Output of a DFT surrogate for materials that may not exist (not first-principles results).

compound & space group & system & theory & remark & result \\
\hline
film of NbIr3 on AlN (0001) & - & - & ML-r²SCAN with HSE06 band edges & this method failed a lab check & n-type Schottky barrier height 3.37 eV \\
In0.375Ga0.625As0.375Sb0.625/In0.125Ga0.875As0.25Sb0.75 interface (substrate: GaSb(110)) & - & - & ML-HSE06 + spin-orbit coupling & this method failed a lab check & valence band discontinuity ΔEv (positive if higher in In0.375Ga0.625As0.375Sb0.625) -0.08 eV \\
K2SnSi2O7 & C2/c & at 300 K & ML-r²SCAN & - & lattice thermal conductivity κ_pure of isotopically pure material 2.79 W/m·K \\
fcc Co & - & dilute solid solution of germanium & ML-r²SCAN & - & heat of solution with respect to the pure elemental solute -0.37 eV \\